Machine-learning estimates, not calculations

Q: What does ML-r²SCAN+rVV10 give for a film of hexagonal InGaO3 (11-20) on tetragonal BaO2 (001)?
A: The work of separation is 0.67 J/m².